non-crystalline Ga0.45Zr0.4B0.15O0.73N0.647
functional: ML-r2SCAN with HSE06's shift
remark: a learned potential made the glass; this method failed a lab check
estimated Tauc-plot optical bandgap: 3.34 eV

single-layer gallium selenide supported on osmium(10-10)
functional: ML-r2SCAN+rVV10
ideal work of separation (unrelaxed): 1.21 J m⁻²

MoMn2Si [#216], Mn and Mo on each other's sites, charge: 0
functional: ML-DFT (r2SCAN)
site-exchange energy for two neighboring atoms: -0.21 eV

Rb2SrTaO3N [Pc]
functional: ML-r2SCAN+rVV10
estimated E_g: 3.41 eV